Estimates, from a fitted model

ML-estimated E_g [eV]:
Cs2InTlBr6 2.62
CsMgBiSe3 1.33
Zn2Si2Ag4Rh2O11 2.29
Cu1.9Zn0.1ScO4 1.25
GaP0.9Sb0.1 1.95
Ba0.8Sr1.2WO5 [Pnma] 3.92
K2Sr2B4O9 5.60
Li0.97Na0.03TlI4 1.77
SbSeCl 1.96
AgGa0.67In0.33Se2 1.59
Na5TiSb3 0.80
Ba2Bi0.37As1.63Se5 1.29
K2BiSb2S7 1.59
EuV2Bi0.99Nd0.01O8 2.69
Hg(In15Se23)2 1.66
Ga1.9Al0.1Ru 0.37